ML-DFT-PBEsol gives the orthorhombic MgGa2GeN4 (010) surface (No. 31) a surface energy of 1.6 J/m2.

ML-DFT (r2SCAN) gives amorphous aluminum silicon lanthanum oxide (Al0.6Si0.23La0.17O1.615) (remark: a learned potential made the glass) a formation energy per atom of -3.2 eV per atom.

ML-DFT (r2SCAN) predicts that rhombohedral MgMn9ZnCr9Sb2P2 (No. 146) has a plasma frequency ωp of 1.6 eV.

ML-hybrid DFT (HSE06) gives amorphous SiSrAlON (19.9 at.% Si, 15.4 at.% Sr, 6.2 at.% Al, 46.2 at.% O and 12.3 at.% N) (remark: a learned potential made the glass) a predicted electronic band gap taking tail states into account of 4.2 eV.

ML-r2SCAN+rVV10 with HSE06 band edges predicts that NiAl(110)/thortveitite-structured Y2Si2O7(111) has an electron injection barrier of 2.3 eV.

ML-DFT (r2SCAN) gives tetragonal W2RhB2 (No. 127) a predicted band gap of 0.0 eV.

ML-r2SCAN+rVV10 predicts that Ag2BaSnS4(001) with a hexagonal CdSe(10-10) overlayer (remark: this method failed a lab check) has a work of separation W_sep of 0.5 J/m2.

an ML model of a learned potential predicts that amorphous Se-Sb-Si (13 at.% Sb and 10 at.% Si, balance Se) has a density ρ of 4.2 g/cm^3.

ML-r2SCAN with HSE06 band edges gives TaCr2 on AlGaN2(10-10) (remark: this method failed a lab check) an electron injection barrier of 1.6 eV.

an ML model of a learned potential predicts that amorphous Se-Te-Sb-As (26 at.% Te, 13 at.% Sb and 6 at.% As, balance Se) has a density ρ of 5.0 g/cm^3.

ML-HSE06, on the structure from r2SCAN predicts that monoclinic Gd2O2(SO4) (No. 15) has an ε∞ of 3.4.

ML-DFT (r2SCAN) gives cubic TiNb4V7Ru4 (No. 225) a ΔHf of -0.3 eV per atom.